ML estimates (not first-principles results)

1. Ag<sub>2</sub>O<sub>3</sub> (No. 43), F incorporated on the O sublattice: ML-r²SCAN with HSE06 band edges (remark: further charges may be stable) E(1+/0) - E<sub>VBM</sub> 1.41 eV
2. CeNBr (No. 129), Br interstitial: ML-r²SCAN+rVV10 with HSE06 band edges (remark: further charges may be stable) E(1+/0) - E<sub>VBM</sub> 1.13 eV
3. HgCdTe<sub>2</sub> (No. 31), La incorporated on the Hg sublattice: ML-r²SCAN+rVV10 with HSE06 band edges (remark: further charges may be stable) E(1+/0) - E<sub>VBM</sub> 0.68 eV
4. CuCdGaS<sub>3</sub> (No. 8), Mg incorporated on the Cu sublattice: ML-DFT-HSE06 (remark: further charges may be stable) E(1+/0) - E<sub>VBM</sub> 1.38 eV
5. SiS<sub>2</sub> (No. 14), N incorporated on the Si sublattice: ML-DFT-HSE06 (remark: further charges may be stable) E(1+/0) - E<sub>VBM</sub> 1.35 eV
6. Ba2GaNbO6 (Fm-3m), Y on Ba's site: ML-r²SCAN with HSE06 band edges (remark: further charges may be stable) E(1+/0) - E<sub>VBM</sub> 4.05 eV
7. Mg<sub>5</sub>Se<sub>4</sub>S (No. 71), Cl incorporated on the Se sublattice: ML-DFT-HSE06 (remark: further charges may be stable) E(1+/0) - E<sub>VBM</sub> 2.71 eV
8. KNaLaNbO5 (P4/nmm), O vacancy: ML-DFT-HSE06 (remark: further charges may be stable) E(1+/0) - E<sub>VBM</sub> 4.01 eV
9. Rb<sub>4</sub>Th<sub>2</sub>(P<sub>2</sub>Se<sub>6</sub>)<sub>3</sub> (No. 2), Br incorporated on the Se sublattice: ML-r²SCAN+rVV10 with HSE06 band edges (remark: further charges may be stable) E(1+/0) - E<sub>VBM</sub> 1.17 eV
10. AgMgRhSe<sub>3</sub> (No. 8), Al incorporated on the Mg sublattice: ML-DD-RSH-CAM (remark: further charges may be stable) E(1+/0) - E<sub>VBM</sub> 0.91 eV
11. Na<sub>3</sub>YP<sub>2</sub> (No. 14), At incorporated on the P sublattice: ML-DFT-HSE06 (remark: further charges may be stable) E(1+/0) - E<sub>VBM</sub> 1.65 eV
12. HgZnS<sub>2</sub> (No. 33), La incorporated on the Hg sublattice: ML-DFT-HSE06 (remark: further charges may be stable) E(1+/0) - E<sub>VBM</sub> 1.72 eV
13. AlSi<sub>3</sub>N<sub>5</sub> (No. 33), Si monovacancy: ML-DFT-HSE06 (remark: further charges may be stable) E(1+/0) - E<sub>VBM</sub> 1.53 eV
14. CuPtIrS4 (Imma), Al on S's site: ML-DFT-HSE06 (remark: further charges may be stable) E(1+/0) - E<sub>VBM</sub> 0.57 eV
15. Li<sub>2</sub>CaGeO<sub>4</sub> (No. 121), Cr incorporated on the Li sublattice: ML-DFT-HSE06 (remark: further charges may be stable) E(1+/0) - E<sub>VBM</sub> 4.50 eV
16. Mg<sub>3</sub>BN<sub>3</sub> (No. 123), S incorporated on the N sublattice: ML-DFT-HSE06 (remark: further charges may be stable) E(1+/0) - E<sub>VBM</sub> 1.15 eV
17. La<sub>2</sub>InN<sub>3</sub> (No. 62), N antisite on the La site: ML-DD-RSH-CAM (remark: further charges may be stable) E(1+/0) - E<sub>VBM</sub> 1.04 eV
18. AgSnO(AsO4) (C2/c), N_O center: ML-r²SCAN with HSE06 band edges (remark: further charges may be stable) E(1+/0) - E<sub>VBM</sub> 0.25 eV
19. YNbO<sub>4</sub> (No. 15), Cl incorporated on the O sublattice: ML-r²SCAN with HSE06 band edges (remark: further charges may be stable) E(1+/0) - E<sub>VBM</sub> 3.85 eV
20. Cu<sub>2</sub>HgSiTe<sub>2</sub>Se<sub>2</sub> (No. 5), Zn incorporated on the Cu sublattice: ML-r²SCAN+rVV10 with HSE06 band edges (remark: further charges may be stable) E(1+/0) - E<sub>VBM</sub> 0.84 eV
21. Hg<sub>2</sub>GeS<sub>4</sub> (No. 62), Sb incorporated on the Ge sublattice: ML-r²SCAN with HSE06 band edges (remark: further charges may be stable) E(1+/0) - E<sub>VBM</sub> 1.54 eV
22. Ge (No. 227), Cr substitutional: ML-DFT-r2SCAN (remark: further charges may be stable) E(1+/0) - E<sub>VBM</sub> 0.01 eV
23. Ca<sub>2</sub>ZrTiSi<sub>2</sub>O<sub>10</sub> (No. 2), La incorporated on the Ca sublattice: ML-DFT-HSE06 (remark: further charges may be stable) E(1+/0) - E<sub>VBM</sub> 3.96 eV
24. InSbO<sub>4</sub> (No. 14), Te incorporated on the Sb sublattice: ML-DD-RSH-CAM (remark: further charges may be stable) E(1+/0) - E<sub>VBM</sub> 3.76 eV